Estimates for ideal, clean interfaces

Pd7Se2 (001) [P2_1/c] grown on LaAlO3 (01-12) [R-3c] by estimated r2SCAN+rVV10 (remark: this method failed a lab check: work of separation) => W_sep 1.62 J/m²
RbF (100) [Fm-3m] grown on FeSi (100) [P2_13] by estimated r2SCAN+rVV10 => W_sep 0.47 J/m²
film of Zn (0001) on Hf-terminated HfB2 (0001) by estimated r2SCAN+rVV10 (remark: this method has passed no lab check, and failed one on pairs that react) => W_sep 3.13 J/m²
ZrO2 (001) [P4_2/nmc] grown on InAs (110) [F-43m] by estimated r2SCAN+rVV10 => W_sep 0.58 J/m²
HfSi (210) [Pnma] grown on Cu2ZnGeS4 (001) [I-42m] by estimated r2SCAN+rVV10 (remark: this method failed a lab check: work of separation) => W_sep 1.47 J/m²
KMgF3 (100) [Pm-3m] grown on Sb2Se3 (100) [Pnma] by estimated r2SCAN+rVV10 => W_sep 0.24 J/m²
Fm-3m Al(111) on Pm-3n Nb3Te(110) by estimated r2SCAN+rVV10 => W_sep 4.47 J/m²
SrHg (111) [Pm-3m] grown on NiSi2 (111) [Fm-3m] by estimated r2SCAN+rVV10 => W_sep 1.65 J/m²
Pd2Si (10-10) [P-62m] grown on Fe (110) [Im-3m] by estimated r2SCAN+rVV10 => W_sep 3.82 J/m²
NbPd3 (001) [I4/mmm] grown on HgPo (110) [Fm-3m] by estimated r2SCAN+rVV10 => W_sep 2.5 J/m²
film of NiAl (110) on ZrN (001) by estimated r2SCAN+rVV10 (remark: this method has passed no lab check, and failed one on pairs that react) => W_sep 2.36 J/m²
I41/amd Sn(110) on F-43m SiC(111)B by estimated r2SCAN+rVV10 (remark: this method failed a lab check: work of separation) => W_sep 2.22 J/m²
Ru2Si (100) [Pnma] grown on TaGe2 (10-11) [P6_222] by estimated r2SCAN+rVV10 => W_sep 4.39 J/m²
ZrGe2 (010) [Cmcm] grown on CsICl2 (01-12) [R-3m] by estimated r2SCAN+rVV10 (remark: this method failed a lab check: work of separation) => W_sep 1.6 J/m²
Ti5Al2C3 (0001) [R-3m] grown on Al (100) [Fm-3m] by estimated r2SCAN+rVV10 => W_sep 3.91 J/m²
P-421m AgYTe2(001) on P-62m CaAgAs(10-10) by estimated r2SCAN+rVV10 => W_sep 1.07 J/m²